Machine-learning estimates, not calculations

estimated r2SCAN+rVV10 gives Ti₃Al(101̄0) on InAs(110) (remark: this method failed a lab check: work of separation) a work of separation of 2.34 J/m².